Crystal; Functional; Remark; Result
junction between SrSnO3 and AgTaO3 on Ba0.5Pb0.5Hf0.75Sn0.25O3(001); an ML model of a dielectric-dependent hybrid+SOC; this method failed a lab check; electron barrier from the first layer into the second 0.21 eV
CdSe(110) (F-43m)/Ba2ZnSb2(010) (Ibam) interface; ML-r2SCAN+rVV10; this method failed a lab check; work of separation 0.71 J/m²